ML-DFT-r2SCAN gives Ag1 B1 Ta4 in P4/mcc an Im ε_inter at ħω = 5 eV of 10.2.
ML-DFT-r2SCAN predicts that In1 Ni6 Zr5 in Cmmm has an Im ε_inter at ħω = 5 eV of 11.1.
ML-DFT-r2SCAN gives Sr5InGa4 in P4/mmm an Im ε_inter at ħω = 5 eV of 4.11.
ML-DFT-r2SCAN predicts that Zr2Te in Pbcn has an Im ε_inter at ħω = 5 eV of 9.3.
ML-DFT-r2SCAN gives Fe4 Ga1 Y3 in P4/mmm an Im ε_inter at ħω = 5 eV of 6.96.
ML-DFT-r2SCAN gives Au5 Y6 Zn1 in Cmmm an Im ε_inter at ħω = 5 eV of 6.74.
ML-DFT-r2SCAN predicts that Hf1 N1 Ti1 in Pnma has an Im ε_inter at ħω = 5 eV of 7.77.
ML-DFT-r2SCAN gives Au7 Pd5 in C2/m an Im ε_inter at ħω = 5 eV of 5.09.
ML-DFT-r2SCAN predicts that NiGaSn4 in I41/amd has an Im ε_inter at ħω = 5 eV of 5.47.
ML-DFT-r2SCAN predicts that Rh3 Sr2 in Cmce has an Im ε_inter at ħω = 5 eV of 4.71.
ML-DFT-r2SCAN gives B4 La2 Zr1 in Immm an Im ε_inter at ħω = 5 eV of 7.69.
ML-DFT-r2SCAN predicts that Ba3InGa2 in P4/mmm has an Im ε_inter at ħω = 5 eV of 3.93.